Predictions of a model fitted to DFT

Formula  Symmetry  Functional  Negative of the ratio of the real to the imaginary part of the permittivity at 633 nm
La2Rh4SnGe3  P-4m2  ML-r²SCAN  0.14
Pd2Cu2Ag2O  C2/m, monoclinic  ML-r²SCAN  0.23
Ca3Co2Zn4  C2/m, monoclinic  ML-r²SCAN  0.44
Zn8Sn2Bi  P-1, triclinic  ML-r²SCAN  0.78